Ca₇Ce₈CuH₄₈Re₈ (R3m, #160) by ML-DFT-r2SCAN -> imaginary dielectric function ε2 (interband only) at 1.25 eV 3.8
AuCa₃La₃Pd (Cmce, #64) by ML-DFT-r2SCAN -> imaginary dielectric function ε2 (interband only) at 1.25 eV 26
N₂Rh₅Sc₂Zn (P4/mbm, #127) by ML-DFT-r2SCAN -> imaginary dielectric function ε2 (interband only) at 1.25 eV 28
C₅ErFe₂Hf₂In₅ (Cmmm, #65) by ML-DFT-r2SCAN -> imaginary dielectric function ε2 (interband only) at 1.25 eV 26
Pt₂Si₃Zr₂ (Cmcm, #63) by ML-DFT-r2SCAN -> imaginary dielectric function ε2 (interband only) at 1.25 eV 28
PdRu₄Zr₃ (Pmmm, #47) by ML-DFT-r2SCAN -> imaginary dielectric function ε2 (interband only) at 1.25 eV 28
As₃HfNdNi₈Zn₂ (C2/m, #12) by ML-DFT-r2SCAN -> imaginary dielectric function ε2 (interband only) at 1.25 eV 29
La3Y13 (Amm2) by ML-DFT-r2SCAN -> imaginary dielectric function ε2 (interband only) at 1.25 eV 29
CoCrGeMn (F4̄3m, #216) by ML-DFT-r2SCAN -> imaginary dielectric function ε2 (interband only) at 1.25 eV 16
Pd₂SrZn₃ (P6/mmm, #191) by ML-DFT-r2SCAN -> imaginary dielectric function ε2 (interband only) at 1.25 eV 18
AsS₂Se₉Sn₆V₁₅ (R3̄m, #166) by ML-r2SCAN+rVV10 -> imaginary dielectric function ε2 (interband only) at 1.25 eV 18
Mo₃Si₃W₂ (I4/m, #87) by ML-DFT-r2SCAN -> imaginary dielectric function ε2 (interband only) at 1.25 eV 35
Cu₂Pt₄Se₃ (C2/m, #12) by ML-DFT-r2SCAN -> imaginary dielectric function ε2 (interband only) at 1.25 eV 29
Os₄Si₂Y (P4₂/mnm, #136) by ML-DFT-r2SCAN -> imaginary dielectric function ε2 (interband only) at 1.25 eV 27
BaCu₂Sn₂ (P2₁/m, #11) by ML-DFT-r2SCAN -> imaginary dielectric function ε2 (interband only) at 1.25 eV 19
Cu₂InRu (Cmcm, #63) by ML-DFT-r2SCAN -> imaginary dielectric function ε2 (interband only) at 1.25 eV 27
CuGa₄La (P6̄m2, #187) by ML-DFT-r2SCAN -> imaginary dielectric function ε2 (interband only) at 1.25 eV 50
DyIrTe (Pnma, #62) by ML-DFT-r2SCAN -> imaginary dielectric function ε2 (interband only) at 1.25 eV 17
MgPtRuSn (Pmmm, #47) by ML-DFT-r2SCAN -> imaginary dielectric function ε2 (interband only) at 1.25 eV 22
Ag₆Ba₂KLaPd₆ (P2₁/m, #11) by ML-DFT-r2SCAN -> imaginary dielectric function ε2 (interband only) at 1.25 eV 20
AlPd₂Zr₂ (Pmmm, #47) by ML-DFT-r2SCAN -> imaginary dielectric function ε2 (interband only) at 1.25 eV 32
Ge₂Ru₂Zn₃ (P6₃/mmc, #194) by ML-DFT-r2SCAN -> imaginary dielectric function ε2 (interband only) at 1.25 eV 15
MoCoCuAl (P21/c) by ML-DFT-r2SCAN -> imaginary dielectric function ε2 (interband only) at 1.25 eV 36
CGa₂NTa₄ (P3̄m1, #164) by ML-DFT-r2SCAN -> imaginary dielectric function ε2 (interband only) at 1.25 eV 26
Ag₂FK (P4/mmm, #123) by ML-DFT-r2SCAN -> imaginary dielectric function ε2 (interband only) at 1.25 eV 1.2
Fe5Cu4 (C2/m) by ML-DFT-r2SCAN -> imaginary dielectric function ε2 (interband only) at 1.25 eV 20
BaGa₄Sc₂Sr (Fm3̄m, #225) by ML-DFT-r2SCAN -> imaginary dielectric function ε2 (interband only) at 1.25 eV 24
ZrGa2Al8 (Immm) by ML-DFT-r2SCAN -> imaginary dielectric function ε2 (interband only) at 1.25 eV 56
Bi₄Co (R3̄m, #166) by ML-r2SCAN+rVV10 -> imaginary dielectric function ε2 (interband only) at 1.25 eV 33
AsGaPd₆ (P4/mmm, #123) by ML-DFT-r2SCAN -> imaginary dielectric function ε2 (interband only) at 1.25 eV 48
Ga₂Nb₆O₁₃ (C2/m, #12) by ML-r2SCAN+U -> imaginary dielectric function ε2 (interband only) at 1.25 eV 3.2
K₂LaS₂ (P3̄m1, #164) by ML-DFT-r2SCAN -> imaginary dielectric function ε2 (interband only) at 1.25 eV 1.2